Machine-learning estimates, not calculations

| formula | symmetry | system | theory | result |
|---|---|---|---|---|
| zinc-blende GaAs | - | Sn at a Ga site next to interstitial K | ML-predicted HSE06 | complex binding energy for total charge 0 -0.07 eV |
| 4H-SiC | P63mc | empty C lattice site and K on the C sublattice side by side | estimated HSE06 | neutral binding energy 4.38 eV |
| alpha-quartz SiO2 | P3221 | Na_i defect with a single N interstitial as its nearest neighbour | estimated HSE06 | binding energy for all-neutral constituents 5.21 eV |
| monoclinic HfO2 | P21/c | Ti on Hf's site next to interstitial Cr | estimated HSE06 | neutral complex dissociation energy 0.95 eV |
| β-Ga2O3 | - | B-on-Ga substitution paired with Cl at a site normally held by O at nearest-neighbour distance | ML-HSE06 | fixed-charge binding energy for B_Ga(+1) + Cl_O(+1) → B_Ga–Cl_O(+2) 0.39 eV |
| wurtzite GaN | P63mc | Hf at a Ga site beside a C_Ga substitution | ML-predicted HSE06 | binding energy (positive if they attract) (C_Ga(+1) + Hf_Ga(+1) → C_Ga–Hf_Ga(+2)) 0.04 eV |
| diamond cubic elemental silicon | Fd-3m | Cu interstitial defect next to a vanadium interstitial defect | ML-predicted HSE | binding energy (positive if they attract) (Cu_i(+1) + vanadium_i(0) → Cu_i–vanadium_i(+1)) 0.59 eV |
| cubic BN | - | Zr at a site normally held by B and one Cu atom in an interstitial position side by side | ML-HSE06 | E_B (neutral) 2.26 eV |
| Hf0.5Zr0.5O2 in hafnia's polar orthorhombic form, with Hf and Zr in alternate (001) planes | - | complex of Ge on the Hf site and an Y atom occupying a Hf site | ML-HSE06 | binding energy (positive if they attract) (Ge_Hf(+1) + Y_Hf(-1) → Ge_Hf–Y_Hf(0)) 0.39 eV |
| θ-Al2O3 | - | Cd_Al substitution next to interstitial chlorine | surrogate HSE06 | energy lowering upon pairing, Cd_Al(-1) + Cl_i(-1) → Cd_Al–Cl_i(-2) 0.03 eV |
| InGaZnO4 | P2/m | Hf on the Zn sublattice paired with substitutional As on the Ga site at nearest-neighbour distance, an ordered alloy | ML-estimated HSE06 | E_B (neutral) 0.28 eV |